At the ML-r2SCAN+rVV10 level, an I41/amd Mo2N (101)/Fd-3m Si (111) junction, lattice match 2 shows a dipole-induced potential shift at the interface of -0.89 eV.

At the ML-r2SCAN level, YV5Pd3 (space group P-3m1) shows a largest local moment of 1.60 μ_B.

According to ML-r2SCAN+rVV10, C3H3Cl7O3 (space group P-1, #2) has a C13 of 6 GPa.

According to ML-r2SCAN shifted to the HSE06 gap, CuMgPdO4 (space group Imma, #74) has a n∞ of 2.38.

At the ML-r2SCAN level, rock-salt uranium(III) nitride shows a mean imaginary dielectric constant ε₂ due to interband transitions at wavelengths of 800 to 2500 nm of 23.9.

At the ML-r2SCAN level, Co4Nb3Pt2 (space group P-3m1, #164) shows a figure of merit ρλ along the optimal transport axis of 18.0 ×10⁻¹⁶ Ω m².

According to ML-r2SCAN, Sr2LaCu2Zn2Si4 (space group Immm) has a C66 of 48.0 GPa.

At the ML-r2SCAN level, Li3CaVN3 (space group C2, #5) shows an energy spacing of the two uppermost valence bands of 1.085 eV.

At the ML-r2SCAN level, Zr4BiN2 (space group Cmcm, #63) shows a reflectivity (633 nm) of 53.0 %.

According to ML-r2SCAN, ScMn6Ge6 (space group Immm, #71) has a C12 of 52 GPa.

According to ML-r2SCAN shifted to the HSE06 gap, KH3P4O12 (space group P-1) has a n∞ of 1.522.

At the ML-r2SCAN+rVV10 level, I41/amd Sn(101) on Fm-3m NdSb(100) shows a work function difference (Sn minus NdSb) of 0.22 eV.

According to ML-r2SCAN, CaLa2O2(OH)4 (space group C2/c, #15) has a vibrational contribution to the free energy at 298 K of 100 meV/atom.

According to ML-r2SCAN, CuPdSiGa (space group Pmmm, #47) has a reflectivity (550 nm) of 63.9 %.

According to ML-r2SCAN+rVV10, Zn2PI (space group I-42d, #122) has a mh* (ab plane) of 0.78 mₑ.

At the ML-r2SCAN level, Zr15C2O4 (space group P-3m1, #164) shows a reflectivity (633 nm) of 51.4 %.

According to ML-r2SCAN, K3CrO(NO3)(O2)2 (space group Cm, #8) has a piezoelectric voltage constant g33 maximized over crystal orientation of 136 mV m/N.

According to ML-r2SCAN, Sc15TiNi12Sb4 (space group P4/mmm, #123) has a density of states at the Fermi energy including spin-orbit interaction of 0.572 per eV per atom.

At the ML-HSE06 level, Sr2Cu2Te2S (space group C2/m, #12) shows an αe of 28.1 Å³ per formula unit.

According to ML-r2SCAN+rVV10, FrFe2Se3 (space group Cmcm, #63) has a vibrational contribution to the free energy at 50 K of 25.3 meV/atom.

According to ML-r2SCAN, Y3PAs2 (space group P-3m1, #164) has a ρ of 5.15 g cm⁻³.

According to ML-r2SCAN, ZrRh5P (space group P4/mmm, #123) has a modulus of hydrostatic compression of 234 GPa.

According to ML-r2SCAN, HfZrGeO6 (space group C2, #5) has a mean atomic volume of 11.4 Å³/atom.

At the ML-r2SCAN+rVV10 level, KZnBr3 (space group Pna21) shows a maximum longitudinal phonon frequency at the Gamma point of 246 cm^-1.